Estimates, from a fitted model

Columns: ML-estimated band gap [eV]; ML-estimated melting temperature T_m [K]; ML-estimated formation enthalpy [eV atom⁻¹]; ML-estimated bulk modulus [gigapascals]; ML-estimated atomic volume [Å³]
Cu0.65Ga0.615Ge0.375S1.8Te0.2 = 2.05 1177 -0.61 65 20.5
ErNdS3 = 2.27 1885 -2.35 80 22.8
TiK2TeO6 = 2.87 1601 -2.21 130 12.51
Pr3Cs3H2S6O25 = 6.99 1004 -2.22 38 14.90
ZnGeClON = 3.83 1137 -1.14 47 16.93
CsTi0.18W1.82O6 = 3.25 1305 -2.34 78 15.66
Bi4Te2.91O0.09S3 = 0.28 910 -0.26 40 29.4
Cs3NdZnCo3S7 = 1.76 1357 -1.23 32 25.5
Ti2SnBa3O9 = 3.21 1968 -3.15 150 13.20
Ru0.7Ge0.3S1.95 = 0.93 1396 -0.56 120 16.73
Cs2Ba3(V2S7)2 (space group P212121) = 1.46 1139 -1.43 21 27.0
SrBiFO2 = 3.44 1396 -2.53 57 16.86
Nd2CoPtS6 = 0.81 1509 -1.40 90 19.61
RbYHgSe3 = 2.44 1235 -1.39 31 29.2
Ag1.06Cu1.94PS4 = 2.44 1051 -0.35 80 18.74
Ga1.9B0.1O3 = 4.89 1805 -2.27 170 10.75
Ga2Cd2ZnK2S7 = 3.07 1199 -1.08 39 24.5
Pb5Bi6S1.4Se12.6 = 0.38 1035 -0.39 46 28.3
AlYSe4 = 1.70 1258 -1.33 46 25.1
InAs0.08P0.92 = 1.27 1257 -0.35 67 25.5
CuAl3Cs2Se6 = 2.69 1148 -1.24 23 29.6
KTlTe2 = 0.84 840 -0.62 18 35.0
BaLi2GeTe4 = 1.20 1092 -0.99 26 31.1
H2Se13Ti6 = 0.28 1128 -1.05 39 21.0
IrLi8Se6 (space group R-3, No. 148) = 1.29 1155 -1.14 38 18.06
K1.54Cu1.03Ti6.97O16 = 2.27 1682 -3.01 130 12.23
AlRbP2S7 = 3.21 861 -0.80 17 25.3
Rb2Mg0.85Cd0.15Se2 = 3.08 1092 -1.40 22 33.7
GeS3Sb (space group R-3, No. 148) = 1.80 808 -0.34 24 24.4
BaNd2Te4 = 1.43 1659 -1.78 39 36.4
Bi2Te2.94S0.06 (space group R-3m) = 0.18 851 -0.16 35 33.6
Zn0.57Mg0.43WO4 (space group P2/c, No. 13) = 3.99 1530 -2.34 160 11.08